compound, symmetry, case, functional, remark, result
fcc Ag(100) deposited on SiC(110) (F-43m), -, -, ML-r²SCAN+rVV10 with HSE06 band edges, this method failed a lab check, electron barrier height 0.66 eV
SiO2, P41212, "(100) surface, from the bulk band edges", ML-DFT (r2SCAN), -, ionisation energy 8.97 eV
CoNb4Be, P4/mmm, (114) surface, ML-RPBE, -, DFT-RPBE adsorption energy E_ads of H -0.89 eV
B7AlP8, F-43m, "P vacancy (V_{P}), under the most favorable growth conditions for the defect", ML-r²SCAN+rVV10 with HSE06 band edges, further charges may be stable, formation energy (EF = Eg/2) 4.17 eV
Cu2Ag3Te9Pd4, Imm2, -, ML-DFT (r2SCAN), -, plasma frequency 3.10 eV
hexagonal NaO(10-10) grown on orthorhombic Sr2Ta2O7(010), -, -, ML-r²SCAN+rVV10 with HSE06 band edges, -, Ev(NaO) - Ev(Sr2Ta2O7) 1.79 eV
"amorphous bismuth-nickel-boron (15 at.% Bi, 13 at.% Ni and 72 at.% B)", -, -, ML-DFT (r2SCAN), a learned potential made the glass; the modulus is about 15% above a fully relaxed glass's, elastic modulus 117 GPa
chalcopyrite MgGeAs2(110) grown on cubic RuSi(110), -, -, ML-r²SCAN+rVV10 with HSE06 band edges, -, Ev(MgGeAs2) - Ev(RuSi) -0.60 eV
LaPd3 on AlN(10-10), -, -, ML-DFT (r2SCAN), -, interfacial energy γ 1.59 J/m^2
Al2Cu12PdF9 (aluminum copper palladium fluoride), C2/m, -, ML-DFT (r2SCAN), -, bulk modulus 73 GPa
amorphous Co82Ta9W9, -, -, ML-DFT (r2SCAN), a learned potential made the glass, formation energy per atom 0.15 eV per atom
MnGeTeO6, P212121, -, ML-PBEsol+U, -, static εr 11.7
Ba2ZrO4 (barium zirconium oxide), I4/mmm, -, ML-DD-r²SCANH with spin-orbit coupling, -, predicted electronic band gap 5.62 eV
Sn(100) on GeO2(100) (rutile structure), -, -, ML-r²SCAN+rVV10 with HSE06 band edges, -, electron barrier height -0.30 eV
ZnGa2S4, I-4, -, ML-DFT (r2SCAN), -, high-frequency dielectric constant ε∞ 5.42
a-Si19.9Zr9Sc8.6O45.6N16.9, -, -, ML-r²SCAN+rVV10, a learned potential made the glass, formation energy per atom -2.74 eV per atom
ScAuAs2, P4/nmm, -, ML-r²SCAN+rVV10, -, bulk modulus 102 GPa
AgCuHgSiS4, I-4, Li on Hg's site, ML-r²SCAN with HSE06 band edges, further charges may be stable, charge-state transition level (1-/0) referenced to the VBM 0.06 eV
"Al0.4375Ga0.5625As/In0.4375Ga0.5625As0.9375P0.0625 interface, strained to GaAs (001)", -, -, ML-HSE06 with spin–orbit coupling, this method failed a lab check, Ev(Al0.4375Ga0.5625As) - Ev(In0.4375Ga0.5625As0.9375P0.0625) -0.38 eV
Ti3Sb4 (titanium antimonide), C2/m, -, ML-HSE06 with spin-orbit coupling, -, predicted electronic band gap 0.00 eV
trigonal Se(10-10) covered by cubic ZnGa2O4(111), -, -, ML-r²SCAN+rVV10, this method failed a lab check, work of interfacial separation 1.10 J/m^2
CuNSeS, I212121, Se vacancy (V_{Se}), ML-hybrid DFT (HSE06), further charges may be stable, charge-state transition level (1-/0) referenced to the VBM 0.89 eV
SrNb2O6, P-31m, -, ML-DFT (r2SCAN), -, ΔHf -3.12 eV per atom
amorphous Te79Si21 oxide, -, -, ML-r²SCAN+rVV10, a learned potential made the glass, density 5.03 g cm⁻³